Estimated by a model fitted to DFT

ML-estimated HSE06 run on baddeleyite-type HfO2, La_Hf substitutional defect next to Se at a site normally held by O (remark: shallow levels aren't counted) finished: transition level for +5/+3 relative to the VBM = 0.93 eV
ML-predicted HSE06 run on hexagonal GaN, empty Ga lattice site directly beside substitutional Li on the Ga site (remark: shallow levels aren't counted) finished: location of ε(-3/-4) above the valence band edge = 2.61 eV
surrogate HSE06 run on hafnon, HfSiO4, La_Hf substitutional defect next to Cd occupying one Hf site finished: fixed-charge binding energy for Cd_Hf(0) + La_Hf(+1) → Cd_Hf–La_Hf(+1) = 0.43 eV
estimated HSE06 run on 3C-SiC, N_Si-F_i complex (remark: shallow levels aren't counted) finished: +2/0 thermodynamic level (from VBM) = 0.47 eV
ML-estimated HSE06 run on low quartz (SiO2), first-neighbour pair formed by the Be_Si substitutional defect and P on the Si sublattice finished: binding energy of the 0 complex = 1.54 eV
ML-HSE06 run on monoclinic ZrO2 (P21/c), substitutional rhenium on the zirconium sublattice next to a scandium atom occupying a zirconium site (remark: shallow levels aren't counted) finished: ε(-1/-2) measured down from the conduction band edge = 0.28 eV
ML-predicted HSE06 run on zinc-blende GaAs, complex of a single Li interstitial and one Lu atom in place of a host Ga atom at nearest-neighbour separation finished: binding energy (positive if they attract) (Lu_Ga(0) + Li_i(+1) → Lu_Ga–Li_i(+1)) = 0.09 eV
ML-HSE06 run on HfZrO4 (Pc), As_Hf substitution paired with substitutional Ti on the Zr sublattice, an ordered alloy finished: binding energy (positive if they attract) (As_Hf(+1) + Ti_Zr(+1) → As_Hf–Ti_Zr(+2)) = 0.28 eV
ML-estimated r2SCAN run on Si (Fd-3m), vacancy-mediated Re diffusion, diamond-cubic, on Si's site, paired with a vacancy of Si, charge +2 finished: migration barrier = 2.03 eV
ML-estimated HSE06 run on alpha-Al2O3, interstitial Mn next to interstitial Ni (remark: shallow levels aren't counted) finished: transition level above valence band (+3/+2) = 2.86 eV
surrogate HSE06 run on InGaZnO4 (P2/m), Sc_In substitutional defect with one O atom in an interstitial position as its nearest neighbour, an ordered alloy (remark: shallow levels aren't counted) finished: position of the 0/-2 level above the VBM = 2.81 eV
ML-estimated HSE06 run on InP (F-43m), migration of interstitial Ru, zinc-blende, charge +1 finished: migration energy = 0.99 eV
ML-HSE06 run on wurtzite AlN, one Sr atom in place of a host Al atom and Ge substituting for Al on neighbouring sites (remark: shallow levels aren't counted) finished: transition level above valence band (+2/+1) = 0.31 eV
ML-predicted HSE06 run on rutile SnO2, Ca on Sn's site next to Ta on Sn's site finished: binding energy at E_F = the conduction band's bottom = 1.3 eV
surrogate r2SCAN run on ZnO, Zr in interstitial configuration [+2], wurtzite finished: migration barrier = 1.12 eV
ML-predicted HSE06 run on β-Ga2O3 (C2/m), 1NN complex of As on the Ga sublattice with Hf at a site normally held by Ga finished: charge-neutral pair binding energy = 0.19 eV
estimated HSE06 run on rutile GeO2, complex of a single W atom replacing Ge and an empty O lattice site at nearest-neighbour separation (remark: shallow levels aren't counted) finished: transition level above valence band (+1/0) = 3.27 eV
ML-estimated HSE06 run on rock-salt MgO, 1NN complex of the Ge_Mg substitutional defect with As at a site normally held by O (remark: shallow levels aren't counted) finished: +3/+2 charge-state transition energy above the VBM = 1.09 eV
surrogate HSE06 run on h-BN, pair made of a Na interstitial defect and a vanadium interstitial defect finished: Eb (Fermi level in the middle of the gap, > 0 is attractive) = -0.52 eV
estimated HSE06 run on molybdenite (MoS2) (P63/mmc), Zr atom occupying a Mo site beside a Ca atom occupying a Mo site finished: energy gain upon Ca_Mo(0) + Zr_Mo(-2) + h⁺ → Ca_Mo–Zr_Mo(-1) = 0.93 eV